These calculated values have been blurred a little, so none is exact

{"compound": "wurtzite ZnO", "system": "Cu_Zn-V_O complex", "method": "approximate HSE06", "complex binding energy with E_F at mid-gap [eV]": 0.59}
{"compound": "monoclinic ZrO2", "space_group": "P21/c", "system": "vacant O site next to a V_O vacancy", "method": "approximate HSE06", "complex binding energy for total charge -1 [eV]": 0.09}
{"compound": "cubic Y2O3", "system": "Ge on the Y sublattice and N on the O sublattice side by side", "method": "approximate HSE06", "binding energy of the pair in charge state +1 [eV]": 1.08}
{"compound": "corundum (Al2O3)", "system": "Ca substituting for Al and an interstitial H atom side by side", "method": "approximate HSE06", "binding energy of the complex formed via Ca_Al(-1) + H_i(-1) → Ca_Al–H_i(-2) [eV]": -0.08}
{"compound": "polar orthorhombic HfO2", "system": "1NN complex of the O vacancy with the Si_Hf substitutional defect", "method": "approximate HSE06", "association energy for Si_Hf(-2) + v_O(0) → Si_Hf–v_O(-2) [eV]": 0.85}
{"compound": "α-quartz SiO2", "space_group": "P3221", "system": "nearest-neighbor pair of a N_O substitution and a Ge_Si substitution", "method": "approximate HSE06", "neutral complex dissociation energy [eV]": 0.62}
{"compound": "diamond-cubic Ge", "space_group": "Fd-3m", "system": "1NN complex of N at a site normally held by Ge with In occupying one Ge site", "method": "approximate HSE06", "defect-pair binding energy for In_Ge(-1) + N_Ge(0) → In_Ge–N_Ge(-1) [eV]": 1.42}
{"compound": "bulk 2H-MoS2", "system": "nitrogen at a sulfur site paired with rhenium replacing a molybdenum atom", "method": "approximate HSE06", "remark": "the donor level of Re_Mo is probably too deep", "binding energy in the neutral charge state [eV]": 1.04}
{"compound": "Si-I", "system": "single Se atom replacing Si as a nearest neighbour of the In-on-Si substitution", "method": "approximate HSE06", "binding energy, neutral complex from neutral partners [eV]": 1.98}
{"compound": "β-Ga2O3", "space_group": "C2/m", "system": "calcium substituting for gallium next to magnesium on the gallium site", "method": "approximate HSE06", "binding energy, neutral complex from neutral partners [eV]": 0.55}
{"compound": "β-Si3N4", "system": "C_N-Hf_Si pair", "method": "approximate HSE06", "remark": "some electrons of C_N–Hf_Si(-2) may be the host's own; some electrons of Hf_Si(-2) may be the host's own", "binding energy with the Fermi level at the conduction band's bottom [eV]": -1.91}
{"compound": "orthorhombic Si2N2O", "system": "1NN complex of one H atom in an interstitial position with the H interstitial", "method": "approximate HSE06", "neutral complex dissociation energy [eV]": 3.92}
{"compound": "4H-SiC", "space_group": "P63mc", "system": "Sc on Si's site next to vanadium (V, which isn't a vacancy) on Si's site", "method": "approximate DFT-HSE06", "association energy for Sc_Si⁻¹ + vanadium_Si⁻¹ -> (Sc_Si–vanadium_Si)⁻² (isolated defects minus complex) [eV]": -0.28}
{"compound": "zinc-blende InP", "space_group": "F-43m", "system": "substitutional Sn on the In site directly beside O on the P sublattice", "method": "approximate HSE06", "complex binding energy, O_P(+1) + Sn_In(+1) → O_P–Sn_In(+2) [eV]": -0.88}
{"compound": "HfZrO4", "space_group": "Pc", "system": "Ga substituting for Hf as a nearest neighbour of the Al-on-Hf substitution, an ordered alloy", "method": "approximate HSE06", "remark": "the host may rearrange around Al_Hf–Ga_Hf(0)", "fixed-charge binding energy (q = 0) [eV]": 1.64}
{"compound": "wurtzite GaN", "system": "first-neighbour pair formed by the As-on-N substitution and substitutional Be on the Ga site", "method": "approximate HSE06", "remark": "As_N–Be_Ga can rearrange into a lower defect", "neutral binding energy [eV]": 1.59}
{"compound": "rutile TiO2", "system": "nearest-neighbour configuration of Al at a site normally held by Ti and the H_i defect", "method": "approximate HSE06", "remark": "sensitive to the host's soft mode", "binding energy (positive if they attract) (Al_Ti(0) + H_i(+1) → Al_Ti–H_i(+1)) [eV]": 0.36}
{"compound": "hexagonal La2O3", "system": "interstitial O directly beside an interstitial O atom", "method": "approximate HSE06", "remark": "the host may rearrange around O_i(+2)", "fixed-charge binding energy (q = +2) [eV]": -0.28}
{"compound": "wurtzite AlN", "system": "Li on Al's site next to Y on Al's site", "method": "approximate HSE06", "remark": "the host may rearrange around Li_Al–Y_Al(+1)", "stabilization energy of the pair in Li_Al(+1) + Y_Al(0) → Li_Al–Y_Al(+1) [eV]": 1.34}
{"compound": "rhombohedral LaAlO3", "space_group": "R-3c", "system": "Sr on La's site next to interstitial H", "method": "approximate HSE06", "binding energy at E_F = mid-gap [eV]": 0.41}
{"compound": "rock-salt MgO", "system": "single O vacancy with an empty O lattice site as its nearest neighbour", "method": "approximate HSE06", "binding energy for E_F pinned at mid-gap [eV]": -0.32}
{"compound": "h-BN", "system": "vacancy left by a missing B atom with Al occupying one B site as its nearest neighbour", "method": "approximate HSE06", "remark": "v_B can rearrange into a lower defect", "binding energy of the -1 complex [eV]": 1.35}
{"compound": "CaF2", "space_group": "Fm-3m", "system": "vacant Ca site next to an extra, interstitial H atom", "method": "approximate HSE06", "remark": "v_Ca–H_i(-3) may not be converged", "binding energy (positive if they attract) (v_Ca(-2) + H_i(-1) → v_Ca–H_i(-3)) [eV]": -1.22}
{"compound": "crystalline InGaZnO4, with Ga and Zn ordered in rows", "system": "Hf occupying one In site in the first coordination shell of the O interstitial", "method": "approximate HSE06", "binding energy (positive if they attract) (Hf_In(+1) + O_i(+1) → Hf_In–O_i(+2)) [eV]": 0.11}
{"compound": "bixbyite In2O3", "space_group": "Ia-3", "system": "nearest-neighbor pair of the indium vacancy and hafnium in place of one indium atom", "method": "approximate HSE06", "remark": "Hf_In–v_In(+2) can rearrange into a lower defect; the host may rearrange around Hf_In–v_In(+2); v_In(+2) can rearrange into a lower defect; the host may rearrange around v_In(+2)", "binding energy for E_F pinned at the host's own trapped hole's level [eV]": -0.46}
{"compound": "diamond", "system": "1NN complex of Sn at a site normally held by C with S on the C sublattice", "method": "approximate HSE06", "remark": "S_C–Sn_C(-1) has rearranged away from the named sites; the host may rearrange around S_C–Sn_C(-1); S_C–Sn_C(-1) may not be converged", "binding energy of the complex formed via S_C(-1) + Sn_C(0) → S_C–Sn_C(-1) [eV]": 1.83}
{"compound": "zinc-blende ZnS", "space_group": "F-43m", "system": "Cl on S's site next to interstitial H", "method": "approximate HSE06", "remark": "Cl_S–H_i(+2) is lower with its parts further apart", "binding energy of the pair in charge state +2 [eV]": -0.68}
{"compound": "hafnon (HfSiO4)", "system": "nearest-neighbor pair of F in place of one O atom and Al replacing a Si atom", "method": "approximate HSE06", "binding energy, neutral complex from neutral partners [eV]": 6.59}
{"compound": "zircon-type ZrSiO4", "system": "H at an interstitial site with the F-on-O substitution as its nearest neighbour", "method": "approximate HSE06", "fixed-charge binding energy for F_O(+1) + H_i(+1) → F_O–H_i(+2) [eV]": -0.37}
{"compound": "zinc-blende GaP", "system": "nearest-neighbour pair of the Cd_Ga substitutional defect and a vacancy on the P sublattice", "method": "approximate HSE06", "remark": "v_P can rearrange into a lower defect", "defect-pair binding energy for Cd_Ga(-1) + v_P(0) → Cd_Ga–v_P(-1) [eV]": 1.27}